These calculated values have been blurred a little, so none is exact.

If approximate DFT (r2SCAN) is used for Cl_i at the In₀.₂₅Ga₀.₇₅N/GaN(0001) heterointerface (2.85×10¹⁴ per cm²), the resulting partition energy (inside In0.25Ga0.75N less inside GaN) is -0.89 eV.
We consider Mg in place of Al, Ga or In at the interface of In0.5Al0.5P on In0.5Ga0.5P(001) (1.55×10¹⁴ per cm²), for which the approximate hybrid DFT (HSE06) partition energy (inside In0.5Al0.5P less inside In0.5Ga0.5P) is 0.2 eV.
This section concerns C in place of As at the interface of Al0.5Ga0.5As on GaAs(001) (1.56×10¹⁴ per cm²), whose partition energy (inside Al0.5Ga0.5As less inside GaAs) in approximate hybrid DFT (HSE06) is -0.15 eV.
For the partition energy (inside In0.5Al0.5P less inside In0.5Ga0.5P) of the In₀.₅Al₀.₅P/In₀.₅Ga₀.₅P(001) heterostructure with an interfacial P atom replaced by Bi (1.55×10¹⁴ per cm²), approximate hybrid DFT (HSE06) yields 0.2 eV.
For the partition energy (inside In0.5Al0.5As less inside In0.5Ga0.5As) for substitutional Mn on the Al, Ga or In site at the In₀.₅Al₀.₅As/In₀.₅Ga₀.₅As(001) heterointerface (1.44×10¹⁴ per cm²), the approximate hybrid DFT (HSE06) value is 0.1 eV.
The approximate DFT (r2SCAN) partition energy (inside In0.5Al0.5As less inside In0.5Ga0.5As) for the In₀.₅Al₀.₅As/In₀.₅Ga₀.₅As(001) heterostructure with an interfacial As atom replaced by Se (1.44×10¹⁴ per cm²) is about 0.3 eV.
Result for an interfacial Se_Ge or Se_Si defect in the Si₀.₅Ge₀.₅/Si(001) heterostructure (1.69×10¹⁴ per cm²) (remark: the alloy is an ordered stand-in), approximate hybrid DFT (HSE06) level, partition energy (inside Si0.5Ge0.5 less inside Si): 0.02 eV.
For the partition energy (inside In0.5Al0.5As less inside InP) for the Mn-for-Al or Mn-for-In substitution at the heterointerface of In₀.₅Al₀.₅As on (001)-oriented InP (1.43×10¹⁴ per cm²), the approximate hybrid DFT (HSE06) value is about 0.06 eV.
